A fitted model's guesses for possibly hypothetical materials (not first-principles results)

compound; theory; remark; hole barrier from the first layer into the second [eV]
In0.6875Al0.3125As0.5625Sb0.4375/GaSb heterojunction on a (001) AlSb substrate; ML-HSE06 with spin–orbit coupling; this method failed a lab check; -0.41
HgMgSe (Hg fraction 0.3125)/Al0.625Ga0.375As0.4375Sb0.5625 heterojunction on a (001) InP substrate; ML-HSE06 with spin–orbit coupling; this method failed a lab check; -1.31
Si/SiGe (Ge fraction 0.125) heterojunction on a (110) GaAs substrate; ML-HSE06 with spin–orbit coupling; this method failed a lab check; -0.06
Ge/InAlAs (In fraction 0.5625) heterojunction on a (001) Si0.59375Ge0.40625 substrate; ML-HSE06 with spin–orbit coupling; this method failed a lab check; 0.63
GaAs/GaAsP (P fraction 0.4375) heterojunction on a (001) InP substrate; ML-HSE06 with spin–orbit coupling; this method failed a lab check; 0.08
In0.25Ga0.75As/In0.25Al0.75As on In0.5Al0.5As(001); ML-HSE06 with spin–orbit coupling; this method failed a lab check; 0.42
GaAsP (P fraction 0.125)/Al0.8125Ga0.1875As0.5P0.5 heterojunction on a (001) GaAs substrate; ML-HSE06 with spin–orbit coupling; this method failed a lab check; 0.60
InGaAs (In fraction 0.5)/InGaP (In fraction 0.875) heterojunction on a (001) InAs0.5625Sb0.4375 substrate; ML-HSE06 with spin–orbit coupling; this method failed a lab check; 0.31
Al0.75Ga0.25Sb/InP0.8125Sb0.1875 on InP(110); ML-HSE06 with spin–orbit coupling; this method failed a lab check; 0.55
Hg0.4375Zn0.5625S0.875Te0.125/In0.1875Al0.0625Ga0.75As heterojunction on a (110) GaAs substrate; ML-HSE06 with spin–orbit coupling; this method failed a lab check; -0.75
InGaP (In fraction 0.4375)/AlGaAs (Al fraction 0.9375) heterojunction on a (110) GaAs0.8125Sb0.1875 substrate; ML-HSE06 with spin–orbit coupling; this method failed a lab check; 0.08
Hg0.3125Zn0.375Cd0.3125Se/HgTe heterojunction on a (001) InP substrate; ML-HSE06 with spin–orbit coupling; this method failed a lab check; -1.22
AlAsP (P fraction 0.8125)/AlAsP (P fraction 0.6875) heterojunction on a (110) GaAs substrate; ML-HSE06 with spin–orbit coupling; this method failed a lab check; -0.05
GaAsP (P fraction 0.375)/AlGaAs (Al fraction 0.375) heterojunction on a (001) AlAs0.375Sb0.625 substrate; ML-HSE06 with spin–orbit coupling; this method failed a lab check; 0.14
Al0.125Ga0.875N/In0.375Ga0.625N on GaN(10−10); ML-HSE06 with spin–orbit coupling; this method failed a lab check; -0.43
In0.625Al0.0625Ga0.3125As/GaAsSb (Sb fraction 0.6875) heterojunction on a (001) InAs substrate; ML-HSE06 with spin–orbit coupling; this method failed a lab check; -0.42